At the ML-r²SCAN+U level, CoGa₈NiO₁₆Zn₂ in P2₁, No. 4 shows a separation between the lowest conduction band and the next one of the same spin of 0.98 eV.